Machine-learning estimates, not calculations

C-type O₃Sc₂, vanadium interstitial defect adjacent to F substituting for O | ML-predicted HSE (remark: shallow levels aren't counted) | ε(0/-) − E_v: 5.22 eV
rock-salt MgO, interstitial Ni atom in the first coordination shell of Sc on the Mg sublattice | surrogate HSE06 (remark: shallow levels aren't counted) | +3/+2 charge-state transition energy above the VBM: 1.63 eV
monoclinic HfO2, Y at a site normally held by Hf in the first coordination shell of the P_O substitutional defect | ML-estimated HSE06 (remark: shallow levels aren't counted) | transition level above valence band (+4/+2): 2.16 eV
diamond (C), In on the C site paired with a S atom occupying a C site | ML-estimated HSE06 (remark: shallow levels aren't counted) | +1/0 thermodynamic level (from VBM): 3.89 eV
diamond-cubic Ge in Fd-3m, As substituting for Ge and Te at a site normally held by Ge on neighbouring sites | ML-predicted HSE06 (remark: shallow levels aren't counted) | E(+3/+2) − E_VBM: 0.14 eV
zinc-blende BAs, As on the B site paired with a V_As vacancy | ML-predicted HSE06 (remark: shallow levels aren't counted) | transition level above valence band (+1/0): 1.03 eV
alpha-Al2O3 in R-3c, W_Al-V_O pair | ML-HSE06 (remark: shallow levels aren't counted) | position of the +4/+3 level above the VBM: 1.9 eV
cubic BN, Al on B's site next to Cu on B's site | ML-HSE06 (remark: shallow levels aren't counted) | position of the +1/0 level above the VBM: 0.22 eV